Surrogate-model predictions

Calculations on a H_i interstitial beside zinc on the silicon site in low quartz (SiO2) with ML-estimated HSE06 yield a defect-pair binding energy for Zn_Si(-2) + H_i(-1) → Zn_Si–H_i(-3) of -1.29 eV.
With ML-estimated HSE06, we obtain for Ga at a site normally held by Si as a nearest neighbour of Be at a site normally held by C in 4H-SiC a binding energy (positive if they attract) (Fermi level at mid-gap) of -0.14 eV.
Calculations on a single H interstitial next to an extra Mn atom between lattice sites in silicon with ML-HSE06 (remark: shallow levels aren't counted) yield a E(+1/0) − E_VBM of 0.67 eV.